According to ML-r2SCAN with HSE06 band edges, a V_Ag center in Rb₂Ag₄S₃ (space group C2/m) (remark: further charges may be stable) has a (0/−1) charge transition level above the VBM of 0.05 eV.

At the ML-r2SCAN level, PdTe₄ (space group P2/m) shows an electron-phonon resistivity at 300 K of 39.2 uOhm cm.